| Formula | Symmetry | System | Method | Remark | Result |
|---|---|---|---|---|---|
| amorphous Sb40La30Sr22Ta8 oxide | - | - | ML-DFT-r2SCAN | a learned potential made the glass | formation energy -2.76 eV/atom |
| CdMn3O10 | P1 | - | ML-r2SCAN+U+rVV10 and HSE06 | - | static permittivity 9.4 |
| Na₂NiSeS | No. 36 | - | ML-DFT-r2SCAN | - | energy of formation -0.94 eV per atom |
| cubic YNiBi(110) grown on tetragonal SrCu₂O₂(100) | - | - | ML-r2SCAN+rVV10 | this method failed a lab check | work of separation 1.54 J/m² |
| Sr4Nb2O9 | P-3c1 | (0001) surface, from the bulk band edges | ML-DFT-r2SCAN | - | ionization potential 3.17 eV |
| Li3V(SO4)3 | P-1 | neutral V vacancy, V-rich | ML-r2SCAN+rVV10 | - | defect formation energy 8.10 eV |
| Ga₈H₁₈N₂S | No. 2 | - | ML-r2SCAN+rVV10 | - | hole mass 3.9 m_e |
| Ga₃Sb₂As | No. 36 | Sb_As | ML-DD-RSH-CAM | further charges may be stable | transition level above valence band (0/-1) 1.08 eV |
| YAgHfS₄ | No. 74 | Yᵢ | ML-r2SCAN with HSE06 band edges | further charges may be stable | transition level above valence band (+1/0) 1.63 eV |
| LaSe/N-terminated diamond(001) metal-semiconductor junction | - | - | ML-r2SCAN with HSE06 band edges | this method failed a lab check | electron barrier 3.38 eV |
| BaLaNi₂P₂ | No. 164 | - | ML-DFT-r2SCAN | - | resistivity at 300 K 33.8 μΩ cm |
| Ca₄SbAsO | No. 107 | Si_As, in the growth regime where the defect forms most readily | ML-r2SCAN+rVV10 with HSE06 band edges | further charges may be stable | formation energy with Fermi level in mid gap 0.57 eV |